Formula  Symmetry  Method  Maximum Drude plasma frequency [eV]
HfMn4Ni2Mo  P63/mmc  ML-r²SCAN  2.34
TbPd2Ga  Pmmn  ML-r²SCAN  5.34